Estimated by a model fitted to DFT

beta-Si3N4 (P63/m), Mg on Si's site next to interstitial Fe by ML-predicted HSE06 (remark: shallow levels aren't counted) → (0/−) defect level above the top of the valence band 1.98 eV
monoclinic HfO2 (P21/c), Na on Hf's site next to interstitial N by estimated HSE06 (remark: shallow levels aren't counted) → (3+/2+) defect level above the top of the valence band 0.24 eV
alpha-Al2O3 (R-3c), Li on Al's site next to Sc on Al's site by estimated HSE06 (remark: shallow levels aren't counted) → (+/0) defect level above the top of the valence band 0.73 eV
4H-SiC (#186), pair made of aluminum incorporated on the silicon sublattice and tin incorporated on the silicon sublattice by ML-estimated HSE06 (remark: shallow levels aren't counted) → (0/−) defect level above the top of the valence band 0.23 eV
2H-WSe2 (P63/mmc), La on W's site next to Na on W's site by ML-HSE06 (remark: shallow levels aren't counted) → (0/−) defect level above the top of the valence band 0.52 eV
AlN, pair made of potassium incorporated on the aluminum sublattice and a nitrogen self-interstitial by surrogate HSE06 (remark: shallow levels aren't counted) → (2+/+) defect level above the top of the valence band 0.81 eV
GaN, pair made of tin incorporated on the gallium sublattice and the lithium interstitial by ML-HSE06 (remark: shallow levels aren't counted) → (2+/0) defect level above the top of the valence band 3.04 eV
m-ZrO2, pair made of chlorine incorporated on the oxygen sublattice and the chromium interstitial by surrogate HSE06 (remark: shallow levels aren't counted) → (2+/+) defect level above the top of the valence band 3.62 eV
alpha-quartz SiO2 (P3221), O on Si's site next to Se on O's site by ML-HSE06 (remark: shallow levels aren't counted) → (−/2−) defect level above the top of the valence band 5.72 eV
2H-MoS2 (#194), pair made of barium incorporated on the molybdenum sublattice and potassium incorporated on the molybdenum sublattice by ML-estimated HSE06 (remark: shallow levels aren't counted) → (2−/3−) defect level above the top of the valence band 1.19 eV
alpha-quartz GeO2 (P3121), Cu on Ge's site next to Mg on Ge's site by ML-estimated HSE06 (remark: shallow levels aren't counted) → (+/0) defect level above the top of the valence band 1.01 eV
ZnO, pair made of arsenic incorporated on the oxygen sublattice and nitrogen incorporated on the oxygen sublattice by ML-HSE06 (remark: shallow levels aren't counted) → (2+/+) defect level above the top of the valence band 1.06 eV
diamond (C), pair made of a substitutional indium dopant and a substitutional oxygen dopant by ML-estimated HSE06 (remark: shallow levels aren't counted) → (0/−) defect level above the top of the valence band 2.77 eV
ordered Hf0.5Zr0.5O2 (#7), pair made of sodium incorporated on the zirconium sublattice and an oxygen-site vacancy, ordered arrangement of the alloy atoms by ML-estimated HSE06 (remark: shallow levels aren't counted) → (3−/5−) defect level above the top of the valence band 5.51 eV
ceria (CeO2) (Fm-3m), Fe on Ce's site next to interstitial Cr by surrogate HSE06 (remark: shallow levels aren't counted) → (5+/4+) defect level above the top of the valence band 0.23 eV
InGaZnO4 (#10), pair made of germanium incorporated on the gallium sublattice and phosphorus incorporated on the oxygen sublattice, ordered arrangement of the alloy atoms by ML-estimated HSE06 (remark: shallow levels aren't counted) → (4+/2+) defect level above the top of the valence band 0.93 eV
anatase (TiO2), pair made of an oxygen-site vacancy and the cobalt interstitial by ML-HSE06 (remark: shallow levels aren't counted) → (4+/3+) defect level above the top of the valence band 2.46 eV
tetragonal SrTiO3 (I4/mcm), B on Ti's site next to Ni on Ti's site by estimated HSE06 (remark: shallow levels aren't counted) → (−/2−) defect level above the top of the valence band 1.07 eV
MgO, pair made of carbon incorporated on the oxygen sublattice and fluorine incorporated on the oxygen sublattice by ML-HSE06 (remark: shallow levels aren't counted) → (+/0) defect level above the top of the valence band 2.98 eV
rutile SnO2 (P42/mnm), Ca on Sn's site next to interstitial H by ML-predicted HSE06 (remark: shallow levels aren't counted) → (0/−) defect level above the top of the valence band 0.88 eV
ZnSe, pair made of a selenium-site vacancy and the oxygen interstitial by ML-HSE06 (remark: shallow levels aren't counted) → (2+/0) defect level above the top of the valence band 1.22 eV
β-Ga2O3, pair made of a gallium-on-oxygen antisite and an oxygen self-interstitial by ML-HSE06 (remark: shallow levels aren't counted) → (3+/+) defect level above the top of the valence band 2.22 eV
HfSiO4 (#141), pair made of sodium incorporated on the hafnium sublattice and the vanadium interstitial by estimated HSE06 (remark: shallow levels aren't counted) → (2+/+) defect level above the top of the valence band 0.87 eV
Ge, pair made of a substitutional carbon dopant and the nitrogen interstitial by ML-HSE06 (remark: shallow levels aren't counted) → (+/0) defect level above the top of the valence band 0.23 eV
CuAu-I ordered In0.5Ga0.5As, pair made of potassium incorporated on the gallium sublattice and nitrogen incorporated on the arsenic sublattice, ordered arrangement of the alloy atoms by estimated HSE06 (remark: shallow levels aren't counted) → (0/−) defect level above the top of the valence band 0.28 eV
zinc-blende GaAs (F-43m), Mn on Ga's site next to a vacancy of Ga by ML-HSE06 (remark: shallow levels aren't counted) → (2−/3−) defect level above the top of the valence band 0.88 eV
CdTe, pair made of scandium incorporated on the cadmium sublattice and silicon incorporated on the cadmium sublattice by surrogate HSE06 (remark: shallow levels aren't counted) → (3+/+) defect level above the top of the valence band 1.02 eV
InP, pair made of aluminum incorporated on the indium sublattice and a phosphorus-on-indium antisite by ML-predicted HSE06 (remark: shallow levels aren't counted) → (+/0) defect level above the top of the valence band 1.02 eV
Si, pair made of a substitutional vanadium dopant and the fluorine interstitial by surrogate HSE06 (remark: shallow levels aren't counted) → (2+/+) defect level above the top of the valence band 0.19 eV
zincblende ZnS (#216), pair made of tantalum incorporated on the zinc sublattice and the cobalt interstitial by ML-predicted HSE06 (remark: shallow levels aren't counted) → (+/0) defect level above the top of the valence band 2.47 eV
2H-WS2, pair made of magnesium incorporated on the tungsten sublattice and tantalum incorporated on the tungsten sublattice by surrogate HSE06 (remark: shallow levels aren't counted) → (3−/4−) defect level above the top of the valence band 1.4 eV
rhombohedral LaAlO3 (R-3c), B on Al's site next to Mg on La's site by surrogate HSE06 (remark: shallow levels aren't counted) → (+/0) defect level above the top of the valence band 0.64 eV